Estimates for ideal, clean interfaces

Crystal & Method & Remark & W$_{sep}$ [J/m^2] \\
\hline
P63mc AlN(0001)A on P42/nmc ZrO2(101) & surrogate r2SCAN+rVV10 & - & 2.6 \\
V$_{3}$Si(100)/Pd(100) junction & surrogate r2SCAN+rVV10 & - & 4.7 \\
Ce(111) on LaGaO3(100) (orthorhombic perovskite structure) & surrogate r2SCAN+rVV10 & this method failed a lab check: a work of adhesion's change between two substrates & 2.5 \\
ZnO(10$\bar{1}$0)/Ca$_{2}$Sn(100) junction & surrogate r2SCAN+rVV10 & - & 1.9 \\
Pnma PtSi(101) on Pnma CaZrO3(100) & surrogate r2SCAN+rVV10 & this method failed a lab check: work of separation & 1.4 \\
Cmcm YGe(001) on P-3c1 Mg4Ta2O9(0001) & surrogate r2SCAN+rVV10 & this method failed a lab check: work of separation & 1 \\
Au(100)/TmOI(001) junction & surrogate r2SCAN+rVV10 & this method failed a lab check: work of separation & 0.5 \\
Fm-3m Co2FeAl(110) on P6422 TaSi2(10-10) & surrogate r2SCAN+rVV10 & - & 3.7 \\
V$_{5}$Si$_{3}$(100)/rock-salt NbN(100) junction & surrogate r2SCAN+rVV10 & - & 3.1 \\
LaMg(110)/Zr$_{3}$Te(110) junction & surrogate r2SCAN+rVV10 & - & 2.4 \\
AlInN$_{2}$(010) [wurtzite (10-10)]/BaSiO$_{3}$(001) junction & surrogate r2SCAN+rVV10 & - & 1.4 \\
P63/mmc AuSn(0001) on I-4 Ni3P(110) & surrogate r2SCAN+rVV10 & - & 2.1 \\
W$_{2}$C(101)/Os(0001) junction & surrogate r2SCAN+rVV10 & - & 5 \\
LaRh$_{2}$(111)/Nb$_{6}$C$_{5}$(11$\bar{1}$) junction & surrogate r2SCAN+rVV10 & - & 3.1 \\
I41/amd Sn(110) on Fddd Sc2S3(001) & surrogate r2SCAN+rVV10 & this method failed a lab check: work of separation & 0.7 \\
YP(100)/Zr$_{5}$Al$_{3}$C(10$\bar{1}$0) junction & surrogate r2SCAN+rVV10 & - & 1.8 \\
SrHg(110)/CaMg$_{2}$Sb$_{2}$(0001) junction & surrogate r2SCAN+rVV10 & this method failed a lab check: work of separation & 0.9 \\
CoB(001)/Ag$_{2}$SO$_{4}$(001) junction & surrogate r2SCAN+rVV10 & this method failed a lab check: work of separation & 2 \\
ZrSi(010)/ScNiBi(100) junction & surrogate r2SCAN+rVV10 & this method failed a lab check: work of separation & 2.4 \\
Pm-3m YbPd(110) on I4/mmm In(001) & surrogate r2SCAN+rVV10 & - & 1.9 \\
Fm-3m LiBr(100) on Fm-3m RbBr(100) & surrogate r2SCAN+rVV10 & - & 0.2 \\
SmRh(110)/KErTe$_{2}$(10$\bar{1}$4) junction & surrogate r2SCAN+rVV10 & this method failed a lab check: work of separation & 1.1 \\
Ta$_{2}$Ni(211)/Ga(001) junction & surrogate r2SCAN+rVV10 & - & 3.6 \\
Ca$_{2}$Si(001)/La$_{2}$Pd$_{2}$O$_{5}$(111) junction & surrogate r2SCAN+rVV10 & - & 2.6 \\
ZnAl$_{2}$S$_{4}$(111)/RbNdS$_{2}$(0001) junction & surrogate r2SCAN+rVV10 & - & 0.8 \\
NaI(110)/ZrSe$_{3}$(001) junction & surrogate r2SCAN+rVV10 & - & 0.2 \\
TbZn(110)/HfB$_{2}$(10$\bar{1}$1) junction & surrogate r2SCAN+rVV10 & - & 2.9 \\
I4/mcm TiSb2(101) on Pm-3m YPt3(110) & surrogate r2SCAN+rVV10 & - & 3.3 \\
V$_{3}$S(110)/Li$_{2}$Te(110) junction & surrogate r2SCAN+rVV10 & this method failed a lab check: work of separation & 0.9 \\
Pm-3m Cu3Au(100) on Cmce Bi2TeO6(010) & surrogate r2SCAN+rVV10 & this method failed a lab check: work of separation & 2 \\
Pnma Pd3B(001) on Im-3m Li(110) & surrogate r2SCAN+rVV10 & - & 2.4 \\
TiRe(110)/CaO(100) junction & surrogate r2SCAN+rVV10 & this method failed a lab check: work of separation & 1.3 \\